According to ML-r2SCAN with HSE06's shift, Si29.4Al3.8B1O65.9 glass (remark: a learned potential made the glass; this method failed a lab check) has an estimated band gap energy by the Tauc method of 7.46 eV.
At the ML-r²SCAN level, BaPdSr in P3m1, #156 shows a bulk elastic modulus of 15.2 GPa.
At the ML-r2SCAN+rVV10 level, the (001) facet of CuHfMoNb in Pm, #6 shows a surface formation energy of 2.37 J m⁻².
At the ML model of the study of a defect (r2SCAN, against HSE06's band edges) level, an interstitial H atom in Cr3GaHfSe8 in R3m, #160 (remark: further charges may be stable) shows a defect formation energy at mid-gap under the most favorable growth conditions of 1.24 eV.
At the ML-HSE level, NbO20Sb3Ta4 in P-4, #81 shows an estimated band gap Eg of 4.15 eV.
At the ML-r²SCAN level, B3Fe2Ta12Zn in P-42m, #111 shows a plasma frequency ωp of 2.09 eV.
At the ML-r²SCAN level, the (100) facet of Au2Mg4Zn in P4_2/mnm, #136 shows a work function of 3.68 eV.
According to ML-PBEsol + spin-orbit coupling, BaLaSi in P2_13, #198 has a bulk resistivity at room temperature of 210 μΩ cm.
At the ML-r2SCAN+U level, Be3F5O in Cmmm, #65 shows an enthalpy of formation of -3.27 eV/atom.
At the ML-r²SCAN level, the interface between crystalline TiWC2 and amorphous ZrO2 (remark: a learned potential made the glass) shows a W_sep (unrelaxed) of 1.63 J m⁻².
At the ML-r²SCAN level, As2Cd2Sr in P-3m1, #164 shows a shear modulus of elasticity of 32.1 GPa.
According to an ML model of a dielectric-dependent hybrid + spin-orbit coupling, the junction between KTaO3 and BaxPb1−xTiO3 (x = 0.5), strained to BaSnO3 (001) (remark: this method failed a lab check) has a CBO (Ba0.5Pb0.5TiO3 relative to KTaO3) of -0.31 eV.
According to ML-r2SCAN+rVV10, C14H14BrNO in P-1, #2 has an enthalpy of formation of -0.08 eV/atom.
According to ML-HSE, PbMoO3(SeO3) in P-1 has an estimated band gap Eg of 3.42 eV.
According to ML-r2SCAN+rVV10, Ir (001) deposited on PbF2 (111) (fluorite structure) (remark: this method failed a lab check) has a work of separation (WoS) of 0.96 J m⁻².
According to ML-r²SCAN, H2Pd3Tm in Cmmm, #65 has a plasma frequency ωp of 4.48 eV.
According to ML-r²SCAN, Ca3Th4GaSi7 in Pbca has a bulk resistivity at room temperature of 123 μΩ cm.
According to ML-r²SCAN, the (310) facet of Ge2Tm2Zn in P4/mbm, #127 has a work function of 3.83 eV.
According to ML-r2SCAN+rVV10 with HSE06 band edges, monolayer Bi2Te3 on AuAl2(111) (remark: this method failed a lab check) has an n-type Schottky barrier height of -0.87 eV.
At the ML-GGA-PBEsol level, the (101) surface of FeAl2 in Pnma shows a surface formation energy of 2.05 J m⁻².
According to ML-r²SCAN, the (211) surface of Mg2VRh5B2 in P4/mbm has a surface formation energy of 2.20 J m⁻².
At the ML-HSE level, amorphous Si93Sc7 oxynitride with 5% N (remark: a learned potential made the glass) shows an estimated band gap including tail states of 5.33 eV.
At the ML-RPBE level, the (-121) facet of Ir8Ni3SiY8 in P1, #1 shows a RPBE adsorption energy of H of -0.83 eV.
According to ML-r2SCAN+rVV10, Y38.89P0.79O60.32 glass (remark: a learned potential made the glass) has a material density of 5.05 g/cm3.
According to ML-r²SCAN, the (01-12) facet of Nb2O3Ti in P-3m1, #164 has a surface formation energy of 1.43 J m⁻².
According to ML-r2SCAN, quasi-harmonic to first order, In10Os12Re18Sc5Zr15 in Pm, #6 has an αV/3 at 300 K (r2SCAN) of 6.1 ppm/K.
At the ML model of the study of adsorption in HSE06 (starting from r2SCAN's structures) level, the (101) surface of Zr5GeBi2 in I4/mcm shows a hybrid-DFT (HSE06) adsorption energy for *H of -1.36 eV.
At the ML-r²SCAN level, the (110) facet of BaO3Ti in Pbcm, #57 shows a VBM depth below vacuum of 5.69 eV.
According to ML-r2SCAN+rVV10, Br8FrK4Rb3 in R-3m, #166 has a mh* of 3.7 m0.
At the ML-r2SCAN with HSE06 band edges level, a TaB/4H-SiC (0001) stack (remark: this method failed a lab check) shows an n-type Schottky barrier height of 1.34 eV.
At the ML-r²SCAN level, BiGaO8P2 in P-1, #2 shows an electronic contribution to the dielectric constant of 3.51.
At the ML-r2SCAN+rVV10 level, In20.5W9.5Zn5.3O64.7 glass (remark: a learned potential made the glass) shows a Young's modulus of 82 GPa.